Output of a DFT surrogate for real and hypothetical materials (not first-principles results)

With ML-DFT (r2SCAN), we obtain for Zr(SiO3)2 (P21) an electronic permittivity of 2.9.

With ML-r²SCAN+rVV10 with HSE06 band edges, we obtain for a Te-on-Fe antisite in CoFe₂Te₃ (No. 44) (in the growth that favours it most) (remark: further charges may be stable) a formation energy with Fermi level in mid gap of 1.8 eV.

With ML-DFT (PBEsol), we obtain for ordered NiSb₀.₂₅As₀.₇₅ (No. 164) a shear modulus of 50 GPa.

Calculations on ZnCa2(SbO4)2 (R-3) with ML-hybrid DFT (HSE06) (remark: without LO-TO splitting) yield a highest zone-center phonon frequency of 736 cm⁻¹.

With ML-DFT (r2SCAN), we obtain for Sr₂Yb₂Cu₅Ge₃Pd₂ (No. 8) a shear modulus of 33 GPa.

With ML-HSE06 + spin-orbit coupling, we obtain for Zn0.25Mg0.75Se0.75Te0.25/In0.8125Ga0.1875As0.0625P0.9375 on AlAs0.77Sb0.23(110) (remark: this method failed a lab check) a hole barrier from the first layer into the second of -0.6 eV.

Calculations on amorphous SiO₂-ZrO₂-GeO₂ (25 mol% ZrO₂ and 13 mol% GeO₂, balance SiO₂) with ML-r²SCAN+rVV10 (remark: a learned potential made the glass) yield a Young's modulus of 67 GPa.

With ML-DFT (PBEsol), we obtain for La₁₀Th₂Zr₆C₁₇ (No. 229) a formation energy of -0.3 eV per atom.